README: all listed values are machine-learned estimates of what the stated method would give and should not be cited as calculations or measurements. Some random noise has been added.

Note on the Cr(110)/anti-CdI2-type Ta2C(01-11) junction incorporating O at 0.57 monolayer coverage (remark: this method has passed no lab check, and failed one on pairs that react): relaxed work of separation (cost per unit area of detaching the film, with the impurity on the more favourable face) with ML-estimated r2SCAN+rVV10 is 2.0 J/m².
Evaluating the relaxed work of adhesion for the Sc(0001)-on-VB(101) (CrB structure) interface carrying B impurities at 3.0e14 cm⁻² (remark: this method has passed no lab check, and failed one on pairs that react) with ML-estimated r2SCAN+rVV10 gives 4.3 J/m².
[ML-estimated r2SCAN+rVV10] The relaxed separation work for a layer of Au(001) on a substrate of O-ended PtCoO2(0001) (delafossite structure) with F at an areal density of 3.7 nm^-2 sandwiched between them (remark: this method has passed no lab check, and failed one on pairs that react) is 1.3 J/m2.
In this work, the pair stabilization energy (energy saved by combining two neutral defects into a neutral complex) for the 1NN complex of substitutional Fe on the Ge site with substitutional As on the Ge site in SiGe, ordered as zinc blende (the real alloy is random) at the ML-estimated HSE06 level is about 1.2 eV.
Note that the ML-estimated r2SCAN+rVV10 relaxed work of adhesion for a film of Cu(111) on ZrC(001) (rock salt structure) with S at 1/3 monolayer coverage at the interface (remark: this method has passed no lab check, and failed one on pairs that react) is 0.8 J/m2.
Turning to Si substituting for Ge sitting between the TiSi2 (C54) film and the Ge(111) surface (remark: an idealized interface), the ML-estimated r2SCAN minimum segregation energy (interface minus semiconductor interior, at the most favourable site) amounts to -0.40 eV.
In the ML-estimated r2SCAN description of one S atom in place of a host Si atom at the interface that Si(110) forms with Er (remark: an idealized interface), the interfacial segregation energy (energy at the preferred interface site, taking the semiconductor interior as zero) is -2.7 eV.
Applied to one N atom in an interstitial position in the interfacial region of Na (bcc)/SiGe(001) (remark: an idealized interface), ML-estimated r2SCAN gives the solute segregation energy (energy with the dopant at its preferred interface site less that with it in the semiconductor) as -1.7 eV.
For Bi at a site normally held by S as a nearest neighbour of an extra Ag atom between lattice sites in MoS2 (P63/mmc), the neutral binding energy (referenced to the two isolated neutral defects, positive if pairing is favoured) expected from ML-estimated HSE06 is 0.59 eV.
For Pb(111)/X1 oxyorthosilicate-type La2SiO5(100) with C impurities at 5.7e14 cm⁻² between film and substrate (remark: this method failed a lab check: a work of adhesion's change between two substrates), the relaxed film-substrate work of separation expected from ML-estimated r2SCAN+rVV10 is 0.4 J/m².
The pairwise binding energy that ML-estimated HSE06 assigns to an interstitial Pt atom in the first coordination shell of N substituting for O in ZrSiO4 (remark: all defects neutral) is 5.00 eV.
ML-estimated r2SCAN puts the dopant segregation energy (positive if the dopant prefers the semiconductor interior to every interface site) for a substitutional Ge atom at the amorphous Y0.8Al0.2O1.5/Si(001) interface (remark: an idealized interface; a learned potential made the glass) at 0.09 eV.
Result for the CoAl(110)/baddeleyite-type ZrO2(-111) interface after the addition of 9.0 O atoms per square nanometre (remark: this method failed a lab check: a work of adhesion's change between two substrates), ML-estimated r2SCAN+rVV10 level, relaxed interfacial work of separation: 1.39 J/m2.
At the ML-estimated HSE06 level, the pairing energy (isolated neutral defects minus neutral pair, positive if bound) for a complex of the Ag_i defect and S on the Sb sublattice at nearest-neighbour separation in zinc-blende GaSb is 0.2 eV.
At the ML-estimated r2SCAN level, the segregation energy (best interface site versus semiconductor bulk, negative values favour pile-up) for the AuZn/Ge(001) heterointerface hosting P on a host lattice site (remark: an idealized interface) is about -1.2 eV.
The ML-estimated HSE06 number for the defect-pair binding energy (all species neutral, positive for attraction) of C substituting for Ge and one S atom in place of a host Si atom side by side in SiGe, ordered as zinc blende (the real alloy is random) is 1.2 eV.
The segregation energy per dopant atom obtained with ML-estimated r2SCAN for the Bi-on-Ge substitution sitting between the Pd (fcc) film and the Ge(001) surface (remark: an idealized interface) is -1.09 eV.
The value we adopt for the ML-estimated HSE06 binding energy (neutral pair relative to its separate neutral parts, positive if bound) of diamond with a single Mn interstitial sitting right next to Ti at a site normally held by C is 3.6 eV.
